Predictions of a model fitted to DFT:

When a SrF₂(111)/In₄Sn₃O₁₂(011̄) stack is calculated with ML-r2SCAN+rVV10 (remark: this method failed a lab check), the interface separation energy is 1.0 J/m2.
We ran ML-r2SCAN+rVV10 on a trigonal Si₃N₄(101̄0)/Li₃N(101̄0) stack (remark: this method failed a lab check) and found that its interface separation energy is 2.7 J/m2.
When a NbIr(110)/Ti₅Si₄(100) stack is calculated with ML-r2SCAN+rVV10 (remark: this method failed a lab check), the interface separation energy is 4.5 J/m2.
We ran ML-r2SCAN+rVV10 on an Al(110)/HfSe₃(001) stack (remark: this method failed a lab check) and found that its interface separation energy is 0.8 J/m2.